Machine-learning estimates for materials that may not exist (not first-principles results):

GdScBr6 [C2] by ML-r2SCAN+rVV10 -> splitting between the top valence band and the next same-spin band 0.09 eV
Cs2YTe2S2 [Amm2] by ML-r2SCAN+rVV10 -> Young's modulus 34 GPa
Sr5Ru9Rh6 [R-3m] by ML-DFT-r2SCAN -> real part of the dielectric function at 633 nm -12
Gd2Mg3InGa9Co3 [P4/mmm] by ML-DFT-r2SCAN -> ε_2^inter(3 eV) 19
GaTa3(PO4)6 [R3] by ML-r2SCAN+U shifted to the HSE06 gap -> direct optical absorption onset E_onset at 10 μm⁻¹ 5.7 eV
TlSrCl3 [P41] by ML-r2SCAN+rVV10 -> P-wave velocity V_P 2.9 km s⁻¹
Na2SrMg(PO4)2 [C2/c] by ML-DFT-r2SCAN -> E_coh 5.3 eV per atom
YLu3Al4W4O24 [P21] by ML-GW (G₀W₀@r2SCAN) -> predicted E_g^dir 5.3 eV
Y9Zr4S [P63/mmc] by ML-DFT-r2SCAN -> DOS at E_F with SOC 0.9 per eV per atom
ZrLaCu2Si2 [P-3m1] by ML-DFT-r2SCAN -> lateral contraction ratio ν 0.24
SrBiO(AlO3) [P21/c] by ML-r2SCAN+SOC -> r2SCAN gap with SOC 3.3 eV
PaVO4 [Cmmm] by ML-DFT-r2SCAN -> ZPE 63 meV atom⁻¹